Q: What does ML-r²SCAN+rVV10 give for the (1 0 -1) MgTi7Se15S7 surface in P2_1/m?
A: The filled surface states above valence top is 0.181 eV.

Q: What does ML-r²SCAN give for the (0 1 0) MnSn4O10 surface in P-1?
A: The filled surface states above valence top is 0.334 eV.

Q: What does ML-r²SCAN give for the (1 2 0) SrIn2Se4 surface in P2_1/c?
A: The filled surface states above valence top is 0.313 eV.

Task: estimate the ML-r²SCAN+rVV10 result for the (1 0 0) Ba2MnSnTe4 surface in C2.
Answer: filled surface states above valence top 0.186 eV

Q: What does ML-r²SCAN give for the (1 1 1) Li2ZnO4 surface in Fd-3m?
A: The filled surface states above valence top is 0.214 eV.

Task: estimate the ML-r²SCAN result for the (0 1 -2) Mg3Cr3Te6As4O31 surface in P1.
Answer: filled surface states above valence top 0.408 eV

Task: estimate the ML-r²SCAN result for the (1 1 0) face of zinc metaphosphate (ZnP2O6) in C222_1.
Answer: filled surface states above valence top 1.15 eV

Q: What does ML-r²SCAN give for the (1 3 0) BiMg2VO6 surface in Cmcm?
A: The filled surface states above valence top is 0.483 eV.

Task: estimate the ML-r²SCAN result for the (101) surface of Sr4AlUO8 in Cmmm.
Answer: filled surface states above valence top 0.358 eV

Q: What does ML-r²SCAN give for the (110) surface of KNaSeO4 in I-4?
A: The filled surface states above valence top is 0.387 eV.

Task: estimate the ML-r²SCAN result for the (1 0 3) face of neodymium oxytelluride (Nd2O2Te) in I4/mmm.
Answer: filled surface states above valence top 0.58 eV

Q: What does ML-r²SCAN give for the (1 0 -1) Fr3Gd(PO4)2 surface in P2_1/m?
A: The filled surface states above valence top is 0.265 eV.